Surrogate-model predictions

[ML-estimated r²SCAN] rutile titanium dioxide, Fe(i) migration, net charge 0: migration barrier = 0.77 eV
[estimated r²SCAN] zinc-blende gallium phosphide, Sn(i) migration, net charge 0: migration barrier = 0.83 eV